Estimated by a model fitted to DFT

{"compound": "Na (100)/TiSe2 (0001) junction", "method": "ML-estimated r²SCAN+rVV10", "work of separation [J/m²]": 1.13}
{"compound": "YPt2 (111)/TiO2 (101) [P42/mnm] junction", "method": "ML-estimated r²SCAN+rVV10", "remark": "this method failed a lab check: work of separation", "work of separation [J/m²]": 3.29}
{"compound": "CuTe (001)/Ru (10-10) junction", "method": "ML-estimated r²SCAN+rVV10", "work of separation [J/m²]": 2.06}
{"compound": "Co2Al9 (011)/Mo3Ge (111) junction", "method": "ML-estimated r²SCAN+rVV10", "work of separation [J/m²]": 4.31}
{"compound": "WP2 (010)/Rh (100) junction", "method": "ML-estimated r²SCAN+rVV10", "work of separation [J/m²]": 4.19}
{"compound": "FeAl6 (001)/MgAu (100) junction", "method": "ML-estimated r²SCAN+rVV10", "work of separation [J/m²]": 2.55}
{"compound": "ZrRu (100)/YPd3 (100) junction", "method": "ML-estimated r²SCAN+rVV10", "work of separation [J/m²]": 4.44}
{"compound": "Pnma Cs2S(100) on Pnma BeAl2O4(101)", "method": "ML-estimated r²SCAN+rVV10", "work of separation [J/m²]": 1.09}
{"compound": "MnIr (112)/BaAg2 (011) junction", "method": "ML-estimated r²SCAN+rVV10", "work of separation [J/m²]": 2.13}
{"compound": "R-3c LaCuO3(10-14) on Fm-3m Co2MnGa(110)", "method": "ML-estimated r²SCAN+rVV10", "work of separation [J/m²]": 3.26}
{"compound": "Nb3S4 (11-20)/YB2 (11-20) junction", "method": "ML-estimated r²SCAN+rVV10", "work of separation [J/m²]": 1.47}
{"compound": "Pd (110)/InP (111)A junction", "method": "ML-estimated r²SCAN+rVV10", "remark": "this method failed a lab check: work of separation", "work of separation [J/m²]": 3}
{"compound": "Cmce Ga(001) on Fm-3m Co(100)", "method": "ML-estimated r²SCAN+rVV10", "work of separation [J/m²]": 3.42}
{"compound": "CuZn (110) in contact with Al-ended aluminium diboride-type AlB2 (0001)", "method": "ML-estimated r²SCAN+rVV10", "remark": "this method has passed no lab check, and failed one on pairs that react", "work of separation [J/m²]": 2.58}
{"compound": "Cu (111)/CuAlS2 (110) junction", "method": "ML-estimated r²SCAN+rVV10", "remark": "this method failed a lab check: work of separation", "work of separation [J/m²]": 1.24}
{"compound": "Fm-3m Rh(110) on P4/mbm Hf3Ge2(111)", "method": "ML-estimated r²SCAN+rVV10", "work of separation [J/m²]": 5.35}